Estimates, from a fitted model

For each compound: ML-estimated thermal expansion coefficient [10⁻⁶/K]; ML-estimated highest Γ-point phonon frequency [cm⁻¹]; ML-estimated thermal conductivity [W m⁻¹ K⁻¹]; ML-estimated modulus of rigidity [GPa]
IrCa2N: 13.5 537 12.1 40.9
Al0.8Y0.2N: 5.5 824 5.2 88
B1.1Rh0.8Pd0.2: 9.0 708 23.6 101
Pt0.43Ir0.57: 7.0 202 74 144
Gd6Be2Ir2O15: 7.9 819 3.15 64
ZnC5ClO5: 14.3 2093 2.48 8.7
Li4.1Cr0.9TeO6: 18.1 706 2.25 65
RbTiPS5: 20.2 615 1.07 13.8
TeSO4: 16.3 1073 2.18 19.7
ErRhO3: 8.1 648 4.59 85
Zn2(HF2)(PF6)F2 [P-1, no. 2]: 18.7 1492 1.42 18.5
RbNd(WO4)2: 10.6 925 2.43 38.3
LaMg0.93Ni0.07O3: 10.9 668 6.1 79
Ba2TiSnGa0.3O5.7: 10.1 751 1.87 65
DyVTe4: 13.7 255 2.51 17.7